Estimates, from a fitted model

Columns: ML-estimated band-gap energy [electronvolts]; ML-estimated mean atomic volume [Å³/atom]
Na0.94Ag0.06SbS2 | 1.69 24.2
Nb3N8 | 1.43 10.70
Si0.8P0.2 | 1.02 19.69
K3YbSe3O12 | 3.62 16.52
Sr2CeTaO6 | 2.33 14.84
ErGeTbS5 | 2.13 21.1
BaTa2P2O11 | 4.03 14.31
Pnma EuGdCr2O9 | 1.89 14.32